Machine-learning estimates, not calculations

{"formula": "V₅Si₃ (110) grown on Si₃Ge (112) [diamond structure (110)]", "xc": "ML-r²SCAN+rVV10", "remark": "this method failed a lab check: work of separation", "work of separation [J/m²]": 3.38}
{"formula": "Ti₂InN (0001) grown on VRh₃ (110)", "xc": "ML-r²SCAN+rVV10", "work of separation [J/m²]": 5.53}
{"formula": "Pm-3m YB6(110) on Cmcm NiB(110)", "xc": "ML-r²SCAN+rVV10", "work of separation [J/m²]": 4.04}
{"formula": "HfB₂ (0001) grown on rhombohedral CuAlO₂ (11-20)", "xc": "ML-r²SCAN+rVV10", "remark": "this method failed a lab check: work of separation", "work of separation [J/m²]": 2.42}
{"formula": "Ca₄Bi₂O (001) grown on SrY₂O₄ (001)", "xc": "ML-r²SCAN+rVV10", "work of separation [J/m²]": 0.86}
{"formula": "Fe₃Al₂Si₄ (021) grown on ZrTe₂ (0001)", "xc": "ML-r²SCAN+rVV10", "work of separation [J/m²]": 0.84}
{"formula": "Ca(001) on MgF2(101) (rutile structure)", "xc": "ML-r²SCAN+rVV10", "remark": "this method failed a lab check: a work of adhesion's change between two substrates", "work of separation [J/m²]": 0.64}
{"formula": "Sc₂S₃ (001) grown on RbLuSe₂ (10-14)", "xc": "ML-r²SCAN+rVV10", "work of separation [J/m²]": 0.6}
{"formula": "BaSrTi₂O₆ (110) [perovskite (100)] grown on MnTe (10-12)", "xc": "ML-r²SCAN+rVV10", "work of separation [J/m²]": 0.91}
{"formula": "P4/mmm TiAl(101) on Fm-3m Ni(110)", "xc": "ML-r²SCAN+rVV10", "work of separation [J/m²]": 4.94}
{"formula": "Co₂FeAl (100) grown on TiB (001)", "xc": "ML-r²SCAN+rVV10", "work of separation [J/m²]": 4.63}
{"formula": "Hf₃Ge₂ (100) grown on NdGa₂ (0001)", "xc": "ML-r²SCAN+rVV10", "work of separation [J/m²]": 2.9}